Estimated by a model fitted to DFT

* diamond cubic Si in Fd3̄m, Cuᵢ–Mnᵢ center: surrogate HSE (remark: shallow levels aren't counted) transition level below conduction band (+2/+1) 0.62 eV
* HfO2 in Pca21, Ti on Hf's site next to interstitial Na: surrogate HSE (remark: shallow levels aren't counted) transition level below conduction band (+2/+1) 5.66 eV